A machine-learned model estimated all of the following values to approximate the stated functional; they are not calculations or measurements. Some random noise has been added.

As for an interface between RhBi and Si(001) containing C at a site normally held by Si (remark: an idealized interface), the interfacial dopant segregation energy with ML-predicted r2SCAN comes out at about 0.12 eV.
Our ML-predicted r2SCAN estimate of the segregation energy (dopant energy at the best interface site minus that inside the semiconductor) for interstitial Zn at the plane of contact between CoSi (FeSi type) and Si(110) (remark: an idealized interface) is about -2.6 eV.
Using ML-predicted r2SCAN, we find that the interface segregation energy for S at an interstitial site placed at the Hf3Ge2-on-Si(001) interface (remark: an idealized interface) is about -2.3 eV.
The ML-predicted r2SCAN segregation energy (final minus initial energy as the dopant leaves the semiconductor interior for the best interface site) for the Al_Ge substitutional defect at the interface that Ge(111) forms with WGe2 (remark: an idealized interface) is -0.7 eV.
Entry for the Li_i defect at the interface of Sr5Ge3 on SiGe(001) (remark: an idealized interface): ML-predicted r2SCAN segregation energy (final minus initial energy as the dopant leaves the semiconductor interior for the best interface site) = about -0.4 eV.
